At the ML-r2SCAN+U level, rhombohedral NiSc2HfO6 (R3) shows a hole effective mass of 10.5 m0. According to ML-DFT-r2SCAN, orthorhombic Na4P3 (Cmcm) has a shear modulus of 18.9 GPa. At the ML-r2SCAN with HSE06 band edges level, Mg2Er in contact with ZnO(0001) (remark: this method failed a lab check; 4f levels left out) shows a φ_Bn of -0.13 eV. At the ML-DFT-r2SCAN level, Ir in the Ni matrix (T = 600 K) shows a GB segregation free energy of -0.21 eV. According to ML-DFT-PBEsol, the (11-20) face of rhombohedral Ta11Au2C9 (R3m) has a work function of 4.03 eV. At the ML-r2SCAN+U level, monoclinic Ra2NbWO6 (P21/c) shows a hole effective mass of 1.63 m0. According to ML-r2SCAN+rVV10, SnO2-HfO2 glass (35 mol% HfO2, balance SnO2) (remark: a learned potential made the glass) has a modulus of elasticity of 135 GPa. According to ML-DFT-r2SCAN, the (111) surface of ZnInGeSb3 (Cmcm) has a surface energy per unit area of 0.33 J/m². At the ML-r2SCAN+rVV10 with HSE06 band edges level, I4/mmm MoSi2(001) on top of I-42d CdSnP2(110) (remark: this method failed a lab check) shows a φ_Bn of 0.32 eV. At the ML-DFT-r2SCAN level, rhombohedral RbCa12Si4O18(SO4)2F (R-3m) (remark: without LO-TO splitting) shows a highest phonon wavenumber at q = 0 (without LO–TO splitting) of 1154 cm⁻¹. According to ML-RPBE, the (010) face of orthorhombic MoGa5 (Cmmm) has a RPBE ΔE_ads(*H) of 0.07 eV. According to ML-DFT-r2SCAN, a dilute Mg solute in Pd (Fm-3m) has a solution energy relative to the elemental solute of -2.21 eV. According to ML-DFT-r2SCAN, tetragonal Pd15PtSn4 (P4/mmm) has an estimated bandgap of 0.00 eV. At the ML-r2SCAN+rVV10 with HSE06 band edges level, I4/mmm HfH2(101) on Pmn21 Te2SO7(010) (remark: this method failed a lab check) shows a φ_Bn of 1.84 eV. According to ML-HSE06 + spin-orbit coupling, the InGaSb (In fraction 0.9375)/InAlAs (In fraction 0.5625) heterojunction on a (001) In0.375Ga0.625As substrate (remark: this method failed a lab check) has a ΔE_v (In0.9375Ga0.0625Sb relative to In0.5625Al0.4375As) of 1.43 eV. According to ML-r2SCAN+rVV10, CrAs31P32 (P-43m) has an E_form of 0.04 eV/atom.